compound, symmetry, functional, highest longitudinal phonon frequency at gamma [cm-1]
MgIn4P4S, R3m, ML-r2SCAN+rVV10, 383
hafnium germanate, "P21, monoclinic", ML-r2SCAN, 854